Approximate values from a learned model for real and hypothetical materials:

At the ML-r²SCAN level, hexagonal LaScCS in P63mc shows a cohesive energy of 5.97 eV/atom. According to ML-r²SCAN, Sr4Pt3Cu in Pmm2 has a hydrostatic bulk modulus of 48 GPa. At the ML-HSE06 level, monoclinic Rb2FePoMoSe5O3 in C2 shows a predicted least direct gap of 1.40 eV. According to ML-r²SCAN, cubic Ti2HfIr in Fm-3m has a Young's modulus of 145 GPa. At the ML-r2SCAN + spin-orbit coupling level, triclinic C12H8MnN10 in P-1 shows a conduction spin splitting of 0.0 meV. At the ML-revTPSS level, tetragonal MnRh4 in I4/m shows a lead of parallel spins over the best other order of -74 meV per magnetic atom. According to ML-r²SCAN, monoclinic LaNiCuAl5 in P2 has an interband ε2 (1.25 eV) of 25.0. At the ML-r2SCAN+rVV10 level, monoclinic MgInCl3 in C2/m shows a volume of 26.0 Å³/atom. At the ML-r2SCAN+U shifted to the HSE06 gap level, orthorhombic GdMoO3 in Pnma shows a Abbe number of 15.4. At the ML-r²SCAN level, tetragonal Er2MgInPt4 in I4/mmm shows a reflectance (650 nm) of 72.6 %. According to ML-r²SCAN, monoclinic ZrNbO3N in P21 has a Young's modulus of 268 GPa. According to ML-r²SCAN, tetragonal KTaCl2O8 in I4/m has a hole mass (along c) of 8.4 m_e.